Approximate values from a learned model for materials that may not exist (not calculations):

| compound | functional | remark | W$_{sep}$ [J/m²] |
|---|---|---|---|
| BaNb$_{4}$O$_{6}$(100) (P4/mmm) deposited on Ta(100) (Im$\bar{3}$m), coincidence cell 2 | ML-r2SCAN+rVV10 | this method failed a lab check | 3.66 |